ML-r²SCAN predicts that Ti3In3Fe5Ni9 in R3m has an ωp of 2.79 eV.